# Output of a DFT surrogate for real and hypothetical materials (not simulated directly)

According to ML-r²SCAN, a dilute Y dopant in body-centered tetragonal indium metal has a heat of solution from its element of -1.50 eV.
At the ML-r²SCAN level, a dilute Ag solute in Ti in Im-3m shows a heat of solution from its element of 0.20 eV.